Rough figures, taken from calculations and perturbed at random.

In the approximate HSE06 description of the gallium-hydrogen pair (Ga(Ge)–H(i)) in rutile germanium dioxide, the binding energy of the complex for neutral defects (positive = bound) is 3.9 eV.
When Cl in an interfacial interstitial site of the Ge-on-Si0.25Ge0.75(001) heterostructure (1.59×10¹⁴/cm²) (remark: another sort of site lies lower; the alloy is an ordered stand-in) is treated with approximate HSE06, the ΔE (interstitial in Ge bulk minus main interface site) is 0.17 eV.
For a system consisting of the nitrogen-fluorine pair (N(O)–F(i)) in m-zirconia (remark: N_O–F_i(+4) can rearrange into a lower defect; the host may rearrange around N_O–F_i(+4); N_O–F_i(+3) can rearrange into a lower defect; the host may rearrange around N_O–F_i(+3); N_O–F_i can rearrange into a lower defect), the approximate HSE06 (4+/3+) transition level above the valence band is about 0.58 eV.
The approximate r2SCAN+rVV10 with HSE06 band edges number for the valence band offset (PtSe2 relative to MoSi2N4) of MoSi2N4 on PtSe2 (remark: this method failed a lab check: barrier for holes) is 0.30 eV.
In this work, the bulk-to-interface segregation energy ΔE_seg (Si0.5Ge0.5 bulk reference) for the Si0.5Ge0.5/Ge(001) heterojunction with an interfacial Ge or Si atom replaced by Bi (1.55×10¹⁴/cm²) (remark: the alloy is an ordered stand-in) at the approximate HSE06 level is about 0.0 eV.
Property: segregation energy with respect to a bulk site; system: the Sb-on-Si defect in atomic layer 5 (site 1, next to 4 Si atoms) of the Si/amorphous Mo0.33Si0.67 junction, sample 3; approximate r2SCAN (VASP, relaxed, force limit: 0.01, spin orbit: False) value: about -0.56 eV.
Modelling the Cd0.125Mg0.875S0.9375Se0.0625/Al0.1875Ga0.8125As0.75P0.25 heterojunction, pseudomorphic on GaAs(110) with approximate HSE06+SOC, one finds that the valence band offset (Cd0.125Mg0.875S0.9375Se0.0625 relative to Al0.1875Ga0.8125As0.75P0.25) is about -1.90 eV.
